## In0.5Al0.5As0.9375P0.0625/Hg0.1875Zn0.8125Se0.8125Te0.1875 on GaSb(110)
ML-HSE06+SOC results
remark: this method failed a lab check
barrier height for electrons going from In0.5Al0.5As0.9375P0.0625 to Hg0.1875Zn0.8125Se0.8125Te0.1875: -0.17 eV